Cs3KY2F9 (cesium potassium yttrium fluoride) (P-3m1, trigonal) | ML-HSE | estimated bandgap energy: 0.00 eV
O8RbScSe2 (P-3, trigonal), Sr on the Rb site (SrRb) | ML-HSE (remark: further charges may be stable) | (0/1-) charge transition level above the VBM: 4.13 eV
In0.3125Ga0.6875As0.3125Sb0.6875/GaAs1−xSbx (x = 0.5) interface, coherently strained to (001)-oriented InAs | ML-HSE06 with spin–orbit coupling (remark: this method failed a lab check) | barrier height for electrons going from In0.3125Ga0.6875As0.3125Sb0.6875 to GaAs0.5Sb0.5: -0.03 eV
Cu2WO4 (P-1), Ni on Cu's site | ML-r2SCAN with HSE06 band edges (remark: further charges may be stable) | (0/1-) charge transition level above the VBM: 2.07 eV